Neural-network predictions for real and hypothetical materials.

We ran ML-r2SCAN meta-GGA on La3Al [Pnma] (remark: probably metallic, and in good metals electrons carry most of the heat) and found that its minimum lattice thermal conductivity is 0.34 W m-1 K-1.
We ran ML-r2SCAN+rVV10 on RbMn2Ga3TeSe6 [P-1] and found that its universal anisotropy factor AU is 1.6.
We ran ML-r2SCAN+rVV10 on KSnP [P63mc] and found that its hole mass parallel to the c-axis is 0.21 m₀.
When amorphous Zr62La38 oxynitride with 20% N is calculated with ML-r2SCAN+rVV10 (remark: a learned potential made the glass), the average cation coordination number is 6.3.
When Eu on Sn's site in TiSn2O4 [P42/mbc] (in the growth that favours it most) is calculated with ML-r2SCAN with HSE06 band edges (remark: further charges may be stable), the formation energy at the VBM for charge state +1 is 0.1 eV.
When amorphous Ta83Zr9Si8 oxide is calculated with ML-r2SCAN+rVV10 (remark: a learned potential made the glass), the average cation coordination number is 5.5.
We ran ML-r2SCAN meta-GGA on Zr8Ti4Ge3Au6 [Cm] and found that its visible transmittance T_vis at a film thickness of 10 nm is 24 %.
We ran ML-r2SCAN meta-GGA on Ca6In5 [Immm] and found that its imaginary part of the dielectric constant due to interband transitions at 3 eV is 7.1.